## Ag2S (Cmcm)
ML-r2SCAN results
phonon free energy at 298 K: -66 meV/atom

## ReMnF₆ (#148)
ML-r2SCAN+U results
phonon free energy at 298 K: 12 meV/atom

## Ir₂Cu₂Se₃S (#4)
ML-r2SCAN+rVV10 results
phonon free energy at 298 K: -17 meV/atom

## MoAlBiO₆ (#163)
ML-r2SCAN results
phonon free energy at 298 K: 41 meV/atom

## AsOCl₃ (#7)
ML-r2SCAN+rVV10 results
phonon free energy at 298 K: -13 meV/atom

## La₃SbN₂ (#59)
ML-r2SCAN results
phonon free energy at 298 K: -21 meV/atom

## post-aragonite BaCO₃
ML-r2SCAN results
phonon free energy at 298 K: 59 meV/atom

## TiYb₂O₅ (#63)
ML-r2SCAN results
phonon free energy at 298 K: 33 meV/atom

## Al₂₄BeCaO₃₈ (#186)
ML-r2SCAN results
phonon free energy at 298 K: 80 meV/atom

## Bi₈Sn₂Cu₂S₃O₁₄ (#5)
ML-r2SCAN+rVV10 results
phonon free energy at 298 K: 0 meV/atom

## FeMg₂O₁₀ (#2)
ML-r2SCAN+rVV10 results
phonon free energy at 298 K: 40 meV/atom

## Zr₂AgKF₁₁ (#2)
ML-r2SCAN results
phonon free energy at 298 K: 1 meV/atom

## Mg3Al2As4 (C2/c)
ML-r2SCAN results
phonon free energy at 298 K: -10 meV/atom

## Ge₁₁S₁₄ (#38)
ML-r2SCAN+rVV10 results
phonon free energy at 298 K: -12 meV/atom

## InV₄YLaAcO₁₆ (#119)
ML-r2SCAN results
phonon free energy at 298 K: 40 meV/atom

## YPt5 (P6/mmm)
ML-r2SCAN results
phonon free energy at 298 K: -53 meV/atom